{"compound": "Cd3Cu4TePtO14", "space_group": "I-42m", "method": "ML-r²SCAN+rVV10", "ΔEf [eV/atom]": -0.85}
{"compound": "a-Si0.65Al0.35OxNy (N/(N+O) = 0.35)", "method": "ML-r²SCAN", "remark": "a learned potential made the glass", "energy of formation [eV/atom]": -2.24}
{"compound": "Li2PdTe(110) slab", "space_group": "F-43m", "method": "ML-r²SCAN", "work function [eV]": 3.41}
{"compound": "Cu3Au(111) on Cu2O(111) (cuprite structure)", "method": "ML-r²SCAN+rVV10 with HSE06 band edges", "n-type Schottky barrier height [eV]": 1.02}
{"compound": "AlCd4Ga7O16", "space_group": "C2/m", "method": "ML-HSE", "predicted bandgap [eV]": 3.24}
{"compound": "1L-BiOCl in contact with TiS2", "method": "ML-r²SCAN+rVV10", "work of separation without relaxation [J m⁻²]": 0.22}
{"compound": "β-Al0.75In0.25GaO3/β-Al1.25In0.5Ga0.25O3 heterostructure, strained to β-Ga2O3 (010)", "method": "an ML model of a dielectric-dependent hybrid + spin-orbit coupling", "remark": "this method failed a lab check", "valence band offset Ev(first layer) − Ev(second layer) [eV]": 0.16}
{"compound": "AlGaAs (31.25% Al)/AlAsP (87.5% P) heterostructure, strained to In0.82Al0.18As (001)", "method": "ML-HSE06 + spin-orbit coupling", "remark": "this method failed a lab check", "valence band offset Ev(first layer) − Ev(second layer) [eV]": 0.53}